Estimates, from a fitted model

# ML-estimated band gap [electronvolts]; ML-estimated incompressibility [GPa]; ML-estimated zero-frequency dielectric constant; ML-estimated thermal conductivity κ [W/(cm K)]; ML-estimated volume per atom [Å³]
Cs$_{4}$Sn$_{2}$HgI$_{13}$ | 1.11 12 10.2 0.0030 44
Cs$_{0.95}$K$_{0.05}$Li$_{5}$Te$_{3}$ (space group P4$_{2}$/mnm, no. 136) | 2.97 21 8.6 0.015 27
LaGa$_{4}$O$_{8}$I | 3.95 110 11.6 0.021 14.4
Bi$_{2}$Te$_{0.2}$S$_{0.8}$Se$_{2}$ | 0.43 41 98 0.0063 28
Y$_{2}$ZnSe$_{4}$ (space group Fd$\bar{3}$m, no. 227) | 1.76 63 13.0 0.021 26
BaZrS$_{0.56}$Se$_{2.44}$ | 1.36 60 57 0.009 27
Ag$_{2}$MgS$_{4}$Sn | 2.17 51 8.0 0.009 24
DyNiO$_{3}$ | 0.40 190 22.5 0.035 10.6